Estimates, from a fitted model

Columns: ML-estimated characteristic Debye temperature [K]; ML-estimated melting temperature [K]; ML-estimated formation enthalpy [eV atom⁻¹]; ML-estimated shear modulus [GPa]
Ti0.091Ir0.819Se2: 250, 1489, -0.48, 48
Ce0.96Tm0.04O1.975: 450, 2853, -3.8, 80
Sr0.1Ti2.9InCO: 480, 2066, -1.4, 90
CuSb0.32Bi0.68S2: 230, 887, -0.34, 25
Co2Mo3W3Se3O21: 290, 1017, -1.7, 27
ScPd2Ge: 260, 1670, -0.9, 36
ZrNb2: 200, 2038, -0.05, 24
As2Rh3S2: 320, 1301, -0.54, 56
SrMn0.9Sb0.1S3: 280, 1262, -1.4, 24
GaSbS: 240, 1048, -0.56, 21
Er2Al3Cr4C3: 490, 1907, -0.39, 90
Ga5P4Te: 370, 1543, -0.51, 46
Ta0.29Hf0.71: 150, 2073, -0.05, 31
In2Sb: 130, 498, -0.05, 12
NdNiP2: 400, 1732, -1.1, 65
Ga0.33Fe0.67O2H: 590, 1157, -1.6, 68